Estimates for ideal, clean interfaces

We ran ML-predicted r2SCAN+rVV10 on cubic La(111) on top of cubic ZnSe2(100) (remark: this method failed a lab check: work of separation) and found that its work of separation per unit area is 4.06 J/m2.
We ran ML-predicted r2SCAN+rVV10 on cubic BeS(110) on top of orthorhombic CaSO4(001) and found that its work of separation per unit area is 0.29 J/m2.